Estimates from a network trained on simulations for real and hypothetical materials.

## K6SrZn2Bi4 in R-3m, no. 166
ML-r2SCAN+rVV10 results
CBM effective mass: 0.17 m₀

## As2SiO5 in Cmc21, B on As's site, in the growth that favours it most
ML-r2SCAN with HSE06 band edges results
remark: further charges may be stable
formation energy for E_F in the middle of the band gap: 2.2 eV

## Ba2SiO4 in Pnma, no. 62
ML-DFT-HSE06 results
high-frequency dielectric constant: 3.2

## La7V3PIr3O19 in P4/mmm, no. 123, (111) face
ML-DFT-r2SCAN results
vacuum work function: 3.6 eV

## Ag2SnNb3S9 in Pmm2, no. 25
ML-r2SCAN, from the Fermi surface results
average plasma frequency: 1.9 eV

## FeSn2Al6 in P-62m, no. 189, (10-10) face
ML-DFT-r2SCAN results
OH adsorption energy (r2SCAN): -1.6 eV

## P63/mmc AuSn(10-10) on P63/mmc SrAgP(10-12)
ML-r2SCAN+rVV10 with HSE06 band edges results
remark: this method failed a lab check
electron barrier height: 0.9 eV

## AgGaSe2 in P-1, no. 2, (111) face, from the bulk band edges
ML-r2SCAN+rVV10 results
ionisation energy: 5.6 eV

## Pb2ZrTiO6(110) (I4mm) [perovskite (100)] covered by TiAl(110) (P4/mmm)
ML-r2SCAN+rVV10 results
remark: this method failed a lab check
work of separation: 2.3 J/m²

## amorphous Ga0.9La0.1O1.5 on Si3Ge
ML-r2SCAN with hybrid band edges results
remark: a learned potential made the glass; this method failed a lab check
conduction band offset (CBO, Ga0.9La0.1O1.5 minus Si3Ge): 0.0 eV

## ScAu/ZnTe(110) contact
ML-r2SCAN with HSE06 band edges results
remark: this method failed a lab check
electron barrier height: 0.8 eV

## Ga2O3(100) (C2/m)/CaHBr(001) (P4/nmm) heterojunction
ML-r2SCAN+rVV10 with HSE06 band edges results
valence band offset ΔE_v (positive if lower in CaHBr): -0.6 eV